Estimates for ideal, clean interfaces

[estimated r²SCAN+rVV10] hexagonal La(0001) on top of rhombohedral CsICl2(01-12) (remark: this method failed a lab check: work of separation): work of separation = 2.63 J/m²
[estimated r²SCAN+rVV10] orthorhombic InS(010) on top of trigonal AgScSe2(0001): work of separation = 0.77 J/m²
[estimated r²SCAN+rVV10] tetragonal RuO2(110) on top of cubic LuNiSb(110) (remark: this method failed a lab check: work of separation): work of separation = 2.72 J/m²
[estimated r²SCAN+rVV10] hexagonal Hf5Al3N(10-11) on top of rhombohedral KPrS2(10-14) (remark: this method failed a lab check: work of separation): work of separation = 1.3 J/m²
[estimated r²SCAN+rVV10] cubic Na(100) on top of SiC(100) (F-43m) (remark: this method failed a lab check: work of separation): work of separation = 2.45 J/m²
[estimated r²SCAN+rVV10] Fm-3m Fe3Si(111) on Fm-3m CdO(100) (remark: this method failed a lab check: work of separation): work of separation = 2.64 J/m²
[estimated r²SCAN+rVV10] TiN(001)/B-terminated MgB2(10−14) interface (remark: this method has passed no lab check, and failed one on pairs that react): work of separation = 1.08 J/m²
[estimated r²SCAN+rVV10] tetragonal Zr3Te(100) on top of hexagonal TaB2(10-11): work of separation = 2.63 J/m²
[estimated r²SCAN+rVV10] cubic ZrIr3(110) on top of cubic VIr3(100): work of separation = 6.09 J/m²
[estimated r²SCAN+rVV10] P21/m TiS3(001) on P42/mnm RuIn3(101): work of separation = 0.96 J/m²
[estimated r²SCAN+rVV10] TaN(10-10) (P-62m) on top of cubic YNi2(110): work of separation = 4.24 J/m²
[estimated r²SCAN+rVV10] Fm-3m TbTe(100) on P4/mmm CoPt(001): work of separation = 2.7 J/m²
[estimated r²SCAN+rVV10] hexagonal YCu5(0001) on top of cubic SnTe(110) (remark: this method failed a lab check: work of separation): work of separation = 1.56 J/m²
[estimated r²SCAN+rVV10] orthorhombic NiB(010) on top of cubic AcH2(111): work of separation = 2 J/m²
[estimated r²SCAN+rVV10] Pm-3m AuZn(111) on Cmcm CaAg(001): work of separation = 2.29 J/m²
[estimated r²SCAN+rVV10] Pm-3m Ti3InN(110) on Fm-3m YSe(100): work of separation = 2.29 J/m²
[estimated r²SCAN+rVV10] hexagonal Nb4AlC3(0001) on top of tetragonal MnPd(101): work of separation = 3.77 J/m²
[estimated r²SCAN+rVV10] Pnma NiSi(001) on R-3m RbLaO2(10-14) (remark: this method failed a lab check: work of separation): work of separation = 1.3 J/m²
[estimated r²SCAN+rVV10] tetragonal BaO2(001) on top of cubic PbS(100): work of separation = 0.41 J/m²
[estimated r²SCAN+rVV10] cubic HoRh(110) on top of cubic V3Sb(100): work of separation = 3.42 J/m²
[estimated r²SCAN+rVV10] hexagonal Hf(0001) on top of monoclinic Sr2Ru3O10(10-1): work of separation = 7.6 J/m²
[estimated r²SCAN+rVV10] cubic HfPdSn(110) on top of cubic KMgF3(110): work of separation = 0.83 J/m²
[estimated r²SCAN+rVV10] P63/mmc Tm(0001) on R-3c Ti2O3(0001): work of separation = 2.95 J/m²
[estimated r²SCAN+rVV10] cubic ScSb(100) on top of monoclinic Ca3WO6(001) (remark: this method failed a lab check: work of separation): work of separation = 1.08 J/m²